Estimates, from a fitted model

Columns: ML-estimated C12 [GPa]; ML-estimated atomic volume Ω [Å³]; ML-estimated elastic modulus [gigapascals]
Ta6Ni16P7 is 170 12.06 238
Rb3Nd2Br9 is 10 35.8 19.6
Mn0.057Fe0.893O is 120 10.16 142
Ca2YSiB2 is 30 19.86 126
Mo5O3 is 180 11.99 259
Nb3.06Ga0.94 is 110 17.27 137
Ca5Zn2F14 is 56 12.87 84
PtBi2O4 is 64 15.61 67
hexagonal NI3 (No. 173) is 7.0 37.2 13.3
Sb6.8Te0.2Mo3 is 78 22.1 149
Ni2TiO4 is 140 10.27 198
TaSi is 130 15.13 295
Rb2SiBr6 is 10 32.3 15.7
Fm-3m ZnCuFe2O4 is 120 10.98 136
InAsS4 is 3.7 24.7 29.2
AlIr3Tc2 is 200 14.05 410